A fitted model's guesses for known or invented materials (not first-principles results)

NaSrBi [Pnma], carriers: both by ML-HSE06 with spin-orbit coupling where it matters, over all directions -> electron effective mass m* 0.13 mₑ
(210) PdGa surface [Pm-3m] by ML-PBEsol -> work function φ 4.7 eV
LaHf3Al2Zn4 [R-3] by ML-r²SCAN -> estimated energy band gap 0.0 eV
β-Al1.25In0.25Ga0.5O3/β-Al1.5In0.25Ga0.25O3, strained to β-Al0.75In0.5Ga0.75O3 (−201) by an ML model of a dielectric-dependent hybrid+SOC (remark: this method failed a lab check) -> CBO (second layer − the first layer) 0.2 eV
SnP2O6 [Cc], (11-2) surface by ML-r²SCAN -> valence band maximum below the vacuum level 6.9 eV
Zr2Fe4Ir9Ru3Rh18 [Cm] by ML-r²SCAN -> shear modulus 147 GPa
chalcopyrite AgGaTe2(110)/NiAs-type RhTe(10-10) interface by ML-r2SCAN+rVV10 (remark: this method failed a lab check) -> work of separation 0.7 J m-2
NaGaTiGeO6 [Cm] by ML-r²SCAN -> optical dielectric constant calculated with r2SCAN 3.8
non-crystalline Sb16Se84 (at.%) by ML-r2SCAN+D3 (remark: a learned potential made the glass) -> estimated bandgap without tail states 1.2 eV
Sr3PtScO6 [C2/c] by ML-r2SCAN+U -> electron effective mass m* 8 mₑ
(10-10) HoAl3 surface [P6_3/mmc] by ML-r²SCAN -> γ_surf 1.3 J m-2
Ni3Sn4–InGaP2(001) interface by ML-r2SCAN with HSE06 band edges (remark: this method failed a lab check) -> Schottky barrier Φn 0.9 eV
IrAu2Tl3Bi3 [P-62m] by ML-r²SCAN -> formation energy 0.0 eV atom⁻¹
β-Al0.25In0.5Ga1.25O3/β-(AlxGa1−x)2O3 (x = 0.125), strained to β-In0.5Ga1.5O3 (001) by an ML model of a dielectric-dependent hybrid+SOC (remark: this method failed a lab check) -> VBO (first layer − the second layer) 0.1 eV
InAs1−xPx (x = 0.8125)/ZnSe1−xTex (x = 0.75), strained to Zn0.625Cd0.375Se (001) by ML-HSE06+SOC (remark: this method failed a lab check) -> VBO (first layer − the second layer) -0.2 eV
Mg2Cr3Si3Se11 [R-3] by ML-r2SCAN+rVV10 (remark: without LO-TO splitting) -> ω_max(Γ) 507 cm-1